The following values are all machine-learning estimates of the named functional's results, rather than calculations or measurements. Some random noise has been added.

Question: For N at an interstitial site at the buried interface of HfSi<sub>2</sub>-covered Ge (001) (remark: an idealized interface), what is the segregation energy (negative when the best interface site is more stable than a site inside the semiconductor) in ML-estimated r2SCAN? Answer: about -3.0 eV.
For the S-on-Si substitution at the Si (110) face beneath a layer of NbGe<sub>2</sub> (remark: an idealized interface), ML-estimated r2SCAN gives the segregation energy per atom (most stable interface position minus a position inside the semiconductor) as -2.0 eV.
As for In on the Si sublattice in the interfacial region of Y/Si (110) (remark: an idealized interface), the dopant segregation energy (best interface site relative to the semiconductor interior, negative if the interface is preferred) with ML-estimated r2SCAN comes out at -0.9 eV.
ML-estimated r2SCAN puts the dopant segregation energy (positive if the dopant prefers the semiconductor interior to every interface site) for an extra C atom between lattice sites at the interface between YSb (rock salt) and Ge (001) (remark: an idealized interface) at -2.23 eV.
